Predictions of a model fitted to DFT for possibly hypothetical materials (not calculations)

We ran ML-r2SCAN on NaCuInF6 (space group P-31c, No. 163) and found that its valence-band density-of-states effective mass is 20 m_0. We ran ML-r2SCAN on Ba2Sr3Ca3Ge4 (space group Cm) and found that its valence-band density-of-states effective mass is 1.5 m_0.